ScGaSnGe$_{2}$Pd$_{3}$ in P3m1; ML-r2SCAN meta-GGA; volume per atom: 18.2 Å3/atom
Cs$_{16}$Zn$_{4}$Hf$_{3}$S$_{12}$ in P$\bar{4}$3n; ML-HSE06 hybrid DFT; volume per atom: 40.8 Å3/atom
Cd$_{2}$CuZrO$_{5}$ in Cmc2$_{1}$; ML-r²SCAN+rVV10; volume per atom: 12.3 Å3/atom
Ca3Ge4Bi in I4/mcm; ML-r2SCAN meta-GGA; volume per atom: 24.6 Å3/atom
CoOsO4 in P21/c; ML-r²SCAN+rVV10; volume per atom: 10.3 Å3/atom
La$_{2}$TiIr$_{3}$Sn$_{4}$ in P$\bar{4}$m2; ML-r2SCAN meta-GGA; volume per atom: 22.5 Å3/atom
Mg$_{8}$Si$_{11}$Ge$_{3}$Sb$_{8}$As$_{9}$ in P$\bar{1}$; ML-r²SCANh; volume per atom: 25.5 Å3/atom
Zn8VMo2Tc in Imm2; ML-r²SCAN+rVV10; volume per atom: 14.0 Å3/atom